Estimates, from a fitted model

Each compound, then its ML-estimated band gap [electronvolts]
Sb0.37Bi0.63SI 1.63
Ba3Bi(PO4)3 4.01
Ag0.65Bi0.45Cl0.08I1.92 (R-3m, #166) 1.66
Cs2Ag0.9Ti0.1F4 2.02
K2Pd3S4 1.61
Cd0.96Hg0.04In2S4 2.27
Cu0.65Ga0.61Sn0.0076Ge0.3724Te2 0.70
KTiCu3Te4 1.29